Estimates for ideal, clean interfaces

surrogate r2SCAN+rVV10 predicts that I41/amd Mo2N(001) on Pm-3m SrMg(110) has a work of separation of 2.03 J m-2.
surrogate r2SCAN+rVV10 predicts that Fd-3m ZrMo2(110) on R-3m NaInS2(10-14) (remark: this method failed a lab check: work of separation) has a work of separation of 2.17 J m-2.
surrogate r2SCAN+rVV10 predicts that I-42d AgGaS2(101) on Pbam Ca2SnO4(111) has a work of separation of 1.27 J m-2.
surrogate r2SCAN+rVV10 predicts that Pmmn CuTe (001) grown on P63/mmc Os (0001) has a work of separation of 1.63 J m-2.
surrogate r2SCAN+rVV10 predicts that P4/mmm NbRu (101) grown on P212121 KAs (001) (remark: this method failed a lab check: work of separation) has a work of separation of 1.98 J m-2.
surrogate r2SCAN+rVV10 predicts that Pm-3n Mo3Ge(110) on Cmcm ScSi(010) has a work of separation of 3.69 J m-2.
surrogate r2SCAN+rVV10 gives Pm-3m NiAl (110) grown on Fm-3m AgBr (110) (remark: this method failed a lab check: work of separation) a work of separation of 1.25 J m-2.
surrogate r2SCAN+rVV10 gives Pm-3m ZrRu(110) on P4/nmm PbBrF(001) (remark: this method failed a lab check: work of separation) a work of separation of 1.11 J m-2.
surrogate r2SCAN+rVV10 gives a Na (110) coating on rock salt-type ZrN (001) (remark: this method has passed no lab check, and failed one on pairs that react) a work of separation of 0.74 J m-2.
surrogate r2SCAN+rVV10 predicts that Fm-3m K2O(110) on P42/mnm SnO2(110) has a work of separation of 1.7 J m-2.
surrogate r2SCAN+rVV10 predicts that P63/mmc NbSe2 (0001) grown on P4/nmm LaOBr (001) (remark: this method failed a lab check: work of separation) has a work of separation of 0.22 J m-2.
surrogate r2SCAN+rVV10 predicts that P41212 Ti5Si4 (101) grown on Fm-3m Na2S (110) (remark: this method failed a lab check: work of separation) has a work of separation of 1.01 J m-2.